# Approximate values from a learned model for materials that may not exist

ML-r²SCAN run on ZrVO4F (space group C2/m) finished: longitudinal sound speed = 6.86 km/s
ML-r2SCAN+rVV10 run on Hf0.56Sc0.37Si0.07O1.81 glass (remark: a learned potential made the glass) finished: mean bond length = 2.085 Å
ML-r2SCAN+rVV10 run on Cl6 Cs1 La1 Pb1 (space group P-31c) finished: formation energy with spin-orbit coupling = -2.19 eV/atom
ML-r2SCAN+rVV10 run on La1 Mn1 Sb1 (space group P6_3/mmc) finished: vibrational free energy (600 K) = -207 meV/atom